Machine-learning estimates, not calculations

diamond cubic Si in Fd-3m, Fe on Si's site next to Te on Si's site by surrogate HSE06 => binding energy (energy released on pairing) for Fe$_{\mathrm{Si}}^{0}$ + Te$_{\mathrm{Si}}^{+}$ ⇌ (Fe$_{\mathrm{Si}}$-Te$_{\mathrm{Si}}$)$^{+}$ 0.77 eV
monoclinic zirconium oxide in P2$_1$/c, No. 14, defect pair of an interstitial manganese atom and barium at the zirconium position by ML-predicted HSE06 => binding energy (energy released on pairing) for Ba$_{\mathrm{Zr}}^{2-}$ + Mn$_{\mathrm{i}}^{3+}$ ⇌ (Ba$_{\mathrm{Zr}}$-Mn$_{\mathrm{i}}$)$^{+}$ 1.79 eV